Learned estimates of DFT results for real and hypothetical materials (not first-principles results)

SrO3 (100) (Pm-3m, no. 221) was studied in ML-RPBE, where its ΔE_O (RPBE) equals 2.19 eV.

Within ML-DFT (r2SCAN), a dilute Ga solute in V (P6/mmm) is found to have an enthalpy of dissolution of the solute from its elemental form of -0.98 eV.

amorphous In–Si–Te (15 at.% In, 36 at.% Si and 49 at.% Te) was studied in ML-r2SCAN with HSE06's shift (remark: a learned potential made the glass; this method failed a lab check), where its estimated band gap energy by the Tauc method equals 0.88 eV.

amorphous TeTaOx (Te:Ta = 75:25) was studied in ML-DFT (r2SCAN) (remark: a learned potential made the glass), where its DC dielectric constant equals 23.4.

The (310) surface of HfRu2Au6 (Immm) was studied in ML-DFT (r2SCAN), where its WF equals 4.89 eV.

Within ML-hybrid DFT (HSE06), CsTi4S8 (R-3m, no. 166) is found to have an E_f of -1.56 eV/atom.

Within ML-DFT (r2SCAN), Mg4Te3O (P-4m2) is found to have a r2SCAN-BTE orientationally averaged lattice thermal conductivity at 300 K in the isotopically pure limit of 5.4 W/m-K.

Y3Hf6C5N5 (112) (Pnma, no. 62) was studied in an ML model of the study of adsorption in HSE06+D4 (starting from r2SCAN's structures), where its HSE06-D4 adsorption energy of OH equals -2.19 eV.